Estimates, from a fitted model

For each compound: ML-estimated Hill shear modulus [GPa]; ML-estimated elastic modulus E [GPa]
FeTc2 intermetallic = 110 308
ErGaSn intermetallic = 40 101
chromium iodide (Cr3I2) (#62) = 16 40.3
lanthanum cerium oxide (La1.95Ce0.05O3) = 44 120
Pt0.068Ge0.916P0.0136Si0.0024 = 39 101
aluminum barium oxide (Al0.4Ba0.6O) = 41 106
LaHoGe4Rh6 = 76 198
Al0.99V0.01HO2 = 120 288
barium manganese carbide (BaMn4C) = 48 117
barium potassium chloride (BaKCl3) = 10 25.4
O4C = 6.2 15.3
SiNi2H2O5 (#44) = 51 130
praseodymium molybdenum carbide (PrMoC2) (#62) = 90 224
AlFeAg intermetallic (#225) = 44 119
Ti0.2212V0.6638Cr0.112O0.0018 = 47 124
nickel iron copper boride (NiFe1.97Cu0.03B2) = 110 279